# Machine-learning estimates for materials that may not exist (not first-principles results)

TiTaO4 (No. 31) | ML-r2SCAN meta-GGA | bulk modulus 203 GPa
K4CoO3 (Cc) | ML-r2SCAN+U | bulk modulus 32.2 GPa